Surrogate-model predictions

formula; functional; remark; work of separation [J/m²]
Rh(100) [Fm-3m]/Ta4AlC3(0001) [P63/mmc] stack; surrogate r2SCAN+rVV10; -; 6.45
HgCdTe2(112) [P-4m2] [zincblende (110)]/Cu3VS4(110) [P-43m] stack; surrogate r2SCAN+rVV10; -; 0.57
PtAl(111) [P213]/K(110) [Im-3m] stack; surrogate r2SCAN+rVV10; -; 1.46
I4/mcm Hf2Si(001) on P212121 Rb2S5(001); surrogate r2SCAN+rVV10; this method failed a lab check: work of separation; 4.11